Calculated results with some random noise added

Within approximate HSE06, a complex of Hf at a Si site and substitutional Mg on the Si sublattice in α-quartz SiO2 is found to have a fixed-charge binding energy for Hf_Si(0) + Mg_Si(-2) → Hf_Si–Mg_Si(-2) of -0.14 eV. The Ge_Zr-Hf_Zr complex in monoclinic ZrO2 was studied in approximate HSE06, where its fixed-charge binding energy (q = +1) equals 0.26 eV. A single Ga atom replacing Ge as a nearest neighbour of Al on the Ge sublattice in germanium was studied in approximate HSE06, where its binding energy evaluated at mid-gap equals -0.35 eV. Within approximate HSE06, B on Si's site next to N on Si's site in diamond cubic Si is found to have a complex binding energy, B_Si(-1) + N_Si(+1) → B_Si–N_Si(0) of 0.7 eV. Substitutional B on the Ga site with Al substituting for Ga as its nearest neighbour in wurtzite GaN was studied in approximate HSE06, where its binding energy at E_F = the valence band's top equals -0.47 eV. Within approximate HSE06, the Zn_Al-Zn_Al complex in wurtzite AlN is found to have a complex binding energy with E_F at mid-gap of -0.36 eV. The nearest-neighbour configuration of the Si-on-La substitution and one Hf atom in place of a host La atom in A-La2O3 was studied in approximate HSE06 (remark: Hf_La–Si_La(-2) has rearranged away from the named sites; the host may rearrange around Hf_La–Si_La(-2)), where its binding energy (positive if they attract) (Hf_La(-1) + Si_La(-1) → Hf_La–Si_La(-2)) equals 1.09 eV. Gallium at an indium site paired with an oxygen atom at an interstitial site in bixbyite In2O3 (Ia-3) was studied in approximate HSE06, where its binding energy (positive if they attract) (Ga_In(0) + O_i(+2) → Ga_In–O_i(+2)) equals 0.8 eV. A Ti_Hf substitution beside Si replacing a Hf atom in baddeleyite-type HfO2 was studied in approximate HSE06, where its binding energy with pair and constituents neutral equals 0.2 eV. A F_O substitution paired with Sc replacing a Hf atom in Hf0.5Zr0.5O2 in hafnia's polar orthorhombic form, with Hf and Zr in alternate (001) planes was studied in approximate HSE06, where its charge-neutral pair binding energy equals 5.08 eV. Within approximate HSE06, Si at a Ga site paired with a vacancy on the O site in crystalline InGaZnO4, with Ga and Zn ordered in rows is found to have a stabilization energy of the pair in Si_Ga(+1) + v_O(+2) → Si_Ga–v_O(+3) of -0.11 eV. Within approximate HSE06, Cl substituting for Te immediately neighbouring Cl occupying one Te site in ZnTe (F-43m) is found to have an energy gain upon Cl_Te(+1) + Cl_Te(+1) → Cl_Te–Cl_Te(+2) of -0.14 eV.